Machine-learning estimates:

When tetragonal copper beryllium gallium sulfide CuBe₂GaS₄ (I-4) (temperature: 300) is calculated with ML-DFT (r2SCAN), the average lattice thermal conductivity κL at room temperature without isotope scattering (Boltzmann transport equation, r2SCAN) is 18.2 W m⁻¹ K⁻¹. We ran ML-DFT (r2SCAN) on tetragonal Ta₆O₅N₂ (I4/mmm) and found that its E_f is -1.94 eV per atom. When orthorhombic Au₂GeO₃ (Cmc2₁) is calculated with ML-DFT (r2SCAN), the modulus of rigidity is 15.6 GPa. When the β-Al₁.₅In₀.₂₅Ga₀.₂₅O₃/β-Al₀.₂₅In₀.₅Ga₁.₂₅O₃ heterojunction grown on β-Al₀.₇₅Ga₁.₂₅O₃(010) is calculated with an ML model of a dielectric-dependent hybrid + SOC (remark: this method failed a lab check), the VBO (β-Al₁.₅In₀.₂₅Ga₀.₂₅O₃ relative to β-Al₀.₂₅In₀.₅Ga₁.₂₅O₃) is -0.38 eV. When α-Ta (110) on a rhombohedral B (11-20) substrate, lattice match 2 is calculated with ML-r2SCAN+rVV10 with HSE06 band edges (remark: this method failed a lab check), the n-type Schottky barrier is 1.58 eV. We ran ML-r2SCAN with hybrid band edges on amorphous Zr0.8Hf0.2O1.22N0.52 on InP (remark: a learned potential made the glass; this method failed a lab check) and found that its ΔEc (barrier for electrons) is 1.54 eV. We ran ML-r2SCAN with HSE06's shift on a-La₂O₃-TiO₂-Al₂O₃ (molar ratio 40.9:42.5:16.5) (remark: a learned potential made the glass; this method failed a lab check) and found that its estimated optical band gap Eg from the Tauc plot is 4.74 eV. We ran ML-hybrid DFT (HSE06) on Mg3PoTe2 (Cmc21) and found that its estimated band gap is 2.88 eV. When Ge on As's site in BeZnSi2As4 (I-4) is calculated with ML-DD-RSH-CAM (remark: further charges may be stable), the trap level Et − Ev (0/-1) is 0.38 eV. We ran ML-DFT (r2SCAN) on Y2In2Ga2Fe7Co (P-6) and found that its plasma frequency ωp is 2.93 eV. We ran ML-DFT (r2SCAN) on orthorhombic barium nickel antimonide Ba₃NiSb₃ (Pnma) and found that its estimated band gap is 0.00 eV. We ran ML-DFT (r2SCAN) on tetragonal calcium molybdenum oxide CaMoO₄ (I4₁/a) and found that its estimated band gap is 3.81 eV.